Machine-learning estimates, not calculations

crystal, functional, remark, interfacial work of separation [J m-2]
Ge(100) on K2Te(110), ML-r2SCAN+rVV10, -, 0.75
MgF2(101) on BeO(0001)A, ML-r2SCAN+rVV10, -, 1.96
interface between Ag(001) and anatase-type TiO2(001), ML-r2SCAN+rVV10, this method failed a lab check: a work of adhesion's change between two substrates, 0.76
Pt2Ge3(001) on Ba2ZnBi2(110), ML-r2SCAN+rVV10, this method failed a lab check: work of separation, 1.09
interface between Au(001) and ZnGa2O4(001), ML-r2SCAN+rVV10, this method failed a lab check: a work of adhesion's change between two substrates, 1.08
PtGe2(110) on KLuS2(10-14), ML-r2SCAN+rVV10, this method failed a lab check: work of separation, 0.55
AlGaAs2(112) [zincblende (110)] on AgInS2(110), ML-r2SCAN+rVV10, -, 1.51
PrCd(100) on AlO2H(100), ML-r2SCAN+rVV10, this method failed a lab check: work of separation, 0.74
P21/m Nb2Se3(10-1) on Fm-3m Al(100), ML-r2SCAN+rVV10, -, 0.74
P63/mmc ZrNi3(0001) on Imma BaAg2(011), ML-r2SCAN+rVV10, -, 2.05
Cu6Sn5(100) on LaNi2(110), ML-r2SCAN+rVV10, -, 2.67
HoTl(111) on Ga(001), ML-r2SCAN+rVV10, -, 2.08
PdHg(110) on NbGe2(0001), ML-r2SCAN+rVV10, -, 2.37
LaCu2(10-10) on SrGa4(103), ML-r2SCAN+rVV10, -, 2.26
interface between Ti(0001) and ε-TaN-type TaN(10−11), ML-r2SCAN+rVV10, "this method has passed no lab check, and failed one on pairs that react", 4.74
TiIr3(100) on Pd20Te7(01-12), ML-r2SCAN+rVV10, -, 4.13
Ti2O3(0001) on Ti2GaN(0001), ML-r2SCAN+rVV10, -, 3.19
TiC(100) on RhSi(110), ML-r2SCAN+rVV10, -, 2.31
Fddd TiGe2(001) on Cmc21 Si2N2O(010), ML-r2SCAN+rVV10, this method failed a lab check: work of separation, 2.05
Th(100) on MnIr(112), ML-r2SCAN+rVV10, -, 3.7
Bi2Ir2O7(111) on Fe(110), ML-r2SCAN+rVV10, -, 3.08
Tm(10-10) on Ba2ZnBi2(010), ML-r2SCAN+rVV10, this method failed a lab check: work of separation, 1.19
AlB2-type YSi2(10-11) on Gd3BiO3(20-1), ML-r2SCAN+rVV10, this method failed a lab check: work of separation, 1.46
Ir(111) on MgV2O6(001), ML-r2SCAN+rVV10, this method failed a lab check: work of separation, 1.27